formula, method, remark, interface separation energy [J m-2]
monoclinic GdTaO4 (001) covered by cubic LaH2 (111), ML-r²SCAN+rVV10, this method failed a lab check, 1.21